Estimated by a model fitted to DFT

## hexagonal La2O3, Fe on La's site next to N on O's site
estimated HSE06 results
energy released by the reaction Fe_La(0) + N_O(+2) → Fe_La–N_O(+2): 1.22 eV

## α-quartz SiO2 (P3221), K_Si substitution next to a Mg atom occupying a Si site
ML-HSE06 results
remark: shallow levels aren't counted
location of ε(-3/-5) above the valence band edge: 5.32 eV

## monoclinic hafnium oxide (P2_1/c), complex of an interstitial vanadium atom and an interstitial N atom
ML-estimated HSE results
remark: shallow levels aren't counted
transition level above valence band (+2/+1): 2.7 eV

## h-BN, aluminum on the boron site next to substitutional bromine on the nitrogen sublattice
surrogate HSE06 results
remark: shallow levels aren't counted
transition level above valence band (+1/0): 3.33 eV

## CaF2, Ga interstitial in the +1 charge state, fluorite-type
estimated r2SCAN results
migration energy: 1.25 eV

## Ge, mobile interstitial Br in charge state -1, diamond-cubic
ML-predicted r2SCAN results
energy barrier for diffusion (excluding formation): 1.17 eV

## wurtzite AlN (P63mc), Ge substituting for Al beside substitutional Ag on the Al sublattice
estimated HSE06 results
remark: shallow levels aren't counted
energy of the +1/0 transition above the valence band top: 0.72 eV

## 3C-SiC, Sr interstitial, q = +2
ML-HSE06 results
rate-limiting migration barrier: 2.21 eV